Output of a DFT surrogate for real and hypothetical materials

ML-r2SCAN meta-GGA gives TlCd2Al (space group Cmcm) an ε′(633 nm) of -26.
ML-r2SCAN meta-GGA predicts that Ir5Ge3 (space group R-3m) has an ε′(633 nm) of 1.
ML-r2SCAN meta-GGA gives Ge12Ir3Pd2Pt6Rh (space group P-42m) an ε′(633 nm) of 9.
ML-r2SCAN meta-GGA predicts that Pr₂Ni (space group No. 12) has an ε′(633 nm) of -5.
ML-r2SCAN meta-GGA predicts that Cr₃Rh₂Pt₃ (space group No. 71) has an ε′(633 nm) of -7.
ML-r2SCAN meta-GGA predicts that Ba₂Zn₄Ga₃Sn (space group No. 115) has an ε′(633 nm) of 0.
ML-r2SCAN meta-GGA predicts that CaNi (space group No. 221) has an ε′(633 nm) of -8.
ML-r2SCAN meta-GGA predicts that Ca₄FeZn (space group No. 119) has an ε′(633 nm) of -9.